A fitted model's guesses for real and hypothetical materials (not calculations).

Task: estimate the ML-r2SCAN, quasi-harmonic to first order result for In5LiSe2S3 (R-3m).
Answer: direction-averaged linear expansion coefficient αL(300 K) computed with the r2SCAN functional 17.3 ppm/°C

Task: estimate the ML-r2SCAN, quasi-harmonic to first order result for tricobalt nitride (Pm-3m).
Answer: direction-averaged linear expansion coefficient αL(300 K) computed with the r2SCAN functional 10.2 ppm/°C

Q: What does ML-r²SCAN give for Sr6InN5 (P63/mcm)?
A: The average linear thermal expansion coefficient at room temperature is 12.1 ppm/°C.

Task: estimate the ML-r2SCAN, quasi-harmonic to first order result for the Mg-Pd compound MgPd (P4/mmm).
Answer: direction-averaged linear expansion coefficient αL(300 K) computed with the r2SCAN functional 15.7 ppm/°C